# Approximate values from a learned model for materials that may not exist

ML-r2SCANh run on V₃Zr₂CsO₁₂ (No. 198) (remark: without LO-TO splitting) finished: highest zone-center phonon = 1027 cm-1
ML-r2SCAN with HSE06's shift run on Y₀.₃₆Ti₀.₃₅Hf₀.₁₈Zr₀.₁₁Ox glass (remark: a learned potential made the glass; this method failed a lab check) finished: estimated Tauc gap = 4.4 eV
an ML model of a dielectric-dependent hybrid + SOC run on β-Ga₂O₃/β-Al₀.₂₅Ga₁.₇₅O₃ heterojunction, pseudomorphic on β-Al₀.₂₅In₀.₂₅Ga₁.₅O₃(010) (remark: this method failed a lab check) finished: electron barrier from the first layer into the second = 0.2 eV
ML-r2SCAN run on RhPdSc(101) surface (No. 62) finished: adsorption energy of S by r2SCAN = -2.7 eV
ML-r2SCAN run on elemental silver (No. 194), dilute W solute finished: heat of solution from its element = 3.3 eV
ML-r2SCAN run on Al–As–Te glass (30 at.% Al, 19 at.% As and 51 at.% Te) (remark: a learned potential made the glass) finished: static dielectric constant = 14
ML-r2SCAN+U run on Tc₄Zn₃NaO₁₂ (No. 204) finished: bulk modulus = 222 GPa
ML-r2SCAN run on UPbRb₂O₆ (No. 176), temperature: 300 finished: mean lattice thermal conductivity with one isotope of each element at 300 K by the Boltzmann equation in r2SCAN = 2.0 W/(m K)
ML-HSE06 run on BiPuRa₂Ba₃O₁₄ (No. 225) finished: estimated band gap = 2.7 eV
ML-r2SCAN+rVV10 with HSE06 band edges run on single-layer Sb₂Te₃ supported on IrTe₂ (remark: this method failed a lab check) finished: electron barrier = 0.2 eV
ML-r2SCAN+rVV10 run on K₀.₄₄Si₀.₃₄Al₀.₂B₀.₀₂Ox glass (remark: a learned potential made the glass) finished: Young's modulus = 39 GPa
ML-HSE06 run on Pa3Rh3Sb4 (I-43d), W on Sb's site (remark: further charges may be stable) finished: transition level above valence band (+1/0) = 0.4 eV